According to ML-DFT-r2SCAN, triclinic Ba3HfSe5 (P-1) has a high-frequency dielectric constant ε∞ (r2SCAN) of 6.1.
At the ML-DFT-HSE06 level, antisite zinc on the silver sublattice (Zn_Ag) in triclinic VZn9Ga3Ag4Se17 (P1) (remark: further charges may be stable) shows a (0/+) donor level above the valence band of 1.7 eV.
According to ML-DFT-r2SCAN, orthorhombic Tb3Cu4Sb2Ge2 (Immm) has an electrical resistivity at 300 K of 27 μΩ-cm.
According to ML-DFT-r2SCAN, monoclinic V2Ga3Al4 (C2/m) (remark: without LO-TO splitting) has a highest optical phonon frequency at Γ of 370 cm-1.
According to ML-r2SCAN+rVV10, a (001) slab of monoclinic BiGaRh2S6 (P21/m) (from the bulk band edges) has an ionization potential (IP) of 5.1 eV.
At the ML-DFT-HSE06 level, a barium dopant on a potassium site (BaK) in tetragonal K2MgH4 (I4/mmm) (remark: further charges may be stable) shows a (0/+) donor level above the valence band of 4.3 eV.
At the ML-r2SCAN+rVV10 with HSE06 band edges level, R-3m TlSbTe2(0001)/P63/mmc MoTe2(0001) shows a ΔEv (TlSbTe2 relative to MoTe2) of 1.0 eV.
At the ML model of the study of adsorption in HSE06 (starting from r2SCAN+rVV10's structures) level, a (110) slab of monoclinic LaGeNbSe5 (C2/m) shows a hybrid-DFT (HSE06) adsorption energy for *O of 0.7 eV.
According to ML-DFT-HSE06, a (001) slab of monoclinic GeY2Te2Se2 (P2/m) (from the bulk band edges) has an ionization potential (IP) of 5.4 eV.
According to ML-DFT-r2SCAN, a (01-12) slab of trigonal Ti4C2Bi2O (P-3m1) has a work function φ of 3.9 eV.
At the ML-DFT-r2SCAN level, orthorhombic AuSiSe (Pca21) shows a predicted energy band gap of 0.0 eV.
At the ML-r2SCAN+rVV10 level, cubic LaPt3S4 (Pm-3n) shows a predicted energy band gap of 0.0 eV.
According to ML-DFT-r2SCAN, Sc32.5Ba5.4Al3.8O55.4N2.9 glass (remark: a learned potential made the glass) has a static dielectric constant of 18.
According to ML-DFT-HSE06, tetragonal Sr12La14O33 (I-4) has an electronic part of the relative permittivity (εel) of 3.6.
According to ML-DFT-r2SCAN, tetragonal RbBa3Sn2TaO10 (I4mm) has a formation energy per atom of -2.7 eV/atom.
According to ML-DFT-r2SCAN, Si32.9Ti4.1O40.9N22 glass (remark: a learned potential made the glass) has a formation energy of -2.2 eV/atom.
At the ML-DFT-r2SCAN level, orthorhombic SrAg5Ga2 (Immm) shows a predicted energy band gap of 0.0 eV.
At the ML-DFT-r2SCAN level, triclinic Cd7GaP16 (P1) shows a G of 25 GPa.
According to ML-DFT-r2SCAN, the (1-10) surface of Mg17Ti15N32 (P1) has a surface energy γ of 1.3 J/m^2.
According to ML-r2SCAN+rVV10, Zr18.7Sn14.7O66.7 glass (remark: a learned potential made the glass) has a formation energy of -2.8 eV/atom.
According to ML-r2SCAN+rVV10, monolayer ZrS3 on Hf(0001) has a rigid work of separation of 6.2 J/m^2.
According to ML-DFT-r2SCAN, HfZrCd4F16 (P3112) has a G of 31 GPa.
According to an ML model of the study of a defect (r2SCAN, against HSE06's band edges), the hydrogen interstitial (H_i) in rhombohedral BP (R3m) (remark: further charges may be stable) has a mid-gap defect formation energy in the most favourable chemical-potential limit of 3.3 eV.
According to ML-DFT-r2SCAN, orthorhombic La3Si4B2Ir6 (Fddd) has an electrical resistivity at 300 K of 61 μΩ-cm.